Surrogate-model predictions

Compound & Symmetry & Case & Theory & Remark & Charge-state transition level (4-/2-) referenced to the VBM [eV] \\
\hline
HfO2 & Pca21 & Be on Hf's site next to C on Hf's site & ML-predicted HSE06 & shallow levels aren't counted & 4.57 \\